Properties predicted by machine learning for materials that may not exist:

- YbScS3 (space group Cmcm, No. 63): ML-r²SCAN+rVV10 density 5.1 g/cm³